Properties predicted by machine learning for possibly hypothetical materials:

ML-r²SCAN+rVV10 run on a-Y0.63Ge0.37O1.69 (remark: a learned potential made the glass) finished: E_form = -3.07 eV atom⁻¹